ML-r2SCAN gives Ta2OsC3 (P-62m) (remark: without LO-TO splitting) a highest zone-center phonon of 737 cm-1.

ML-r2SCAN gives Ba8Sr2Ca7Sn5Ir (Pmn21) an estimated band gap of 0.00 eV.

ML-r²SCAN+rVV10 with HSE06 band edges predicts that chromium (110) bonded to Mg-ended potassium magnesium fluoride (001) has an electron barrier of 3.87 eV.

ML-r2SCAN gives P as a dilute alloying solute in W (Pm-3n) a heat of solution from its element of 0.88 eV.

ML-r2SCAN gives the (001) surface plane of BaPtAuSn2 (P4/nmm) a work function of 4.04 eV.

ML-r2SCAN predicts that the (111) surface plane of NbIrCuAl (F-43m) has an adsorption energy of O by r2SCAN of -1.54 eV.

ML-r²SCAN+rVV10 predicts that the (001) surface of LiBSe2 (P-1) (from the bulk band edges) has an ionization potential of 5.68 eV.

ML-r2SCAN predicts that Pt6InAl (P4/mmm) has a shear modulus of 77 GPa.

ML-r2SCAN predicts that the (101) surface plane of Hf4Ir3Cu (Pmm2) has a work function of 3.98 eV.

ML-r²SCAN+rVV10 gives rhodium (111) bonded to lanthanum aluminate (10−10) (remark: this method failed a lab check) a work of separation of 1.25 J/m².

ML-HSE06 with spin–orbit coupling gives the junction between Ga0.3125Al0.6875Sb and Ga0.5In0.5As grown on Al0.25Ga0.75Sb(001) (remark: this method failed a lab check) an electron barrier from the first layer into the second of -1.32 eV.

ML-r²SCAN+rVV10 predicts that the (110) surface plane of LaYAl2Bi4 (Pm) has a surface energy of 0.71 J/m2.

ML-r²SCAN+D3 gives amorphous Te0.71As0.16Sb0.13 (remark: a learned potential made the glass) an estimated gap without tail states of 0.89 eV.

ML-r2SCAN gives the (203) surface plane of TaTi2N3 (Pnma) a surface energy of 1.54 J/m2.

ML-r²SCAN+rVV10 predicts that Mg6Si2NH (P21/c) has an electron effective mass of 0.31 m_e.

ML-r²SCAN+rVV10 gives Cs4Sr3Si2N6 (C2/m) a shear modulus of 15.6 GPa.